Machine-learning estimates, not calculations

[ML-predicted hybrid DFT (HSE06)] 4H-SiC (space group P63mc), complex of Li at an interstitial site and O at an interstitial site: complex binding energy (positive if bound) for neutral pair from neutral constituents = 1.06 eV
[surrogate hybrid DFT (HSE06)] baddeleyite-type HfO2, complex of a Se-for-O substitution and Co at an interstitial site (remark: shallow levels aren't counted): trap level Et − Ev (3+/2+) = 1.54 eV
[ML-hybrid DFT (HSE06)] alpha-quartz SiO2 (space group P3221), F on O's site next to interstitial Be (remark: shallow levels aren't counted): trap level Et − Ev (3+/1+) = 2.37 eV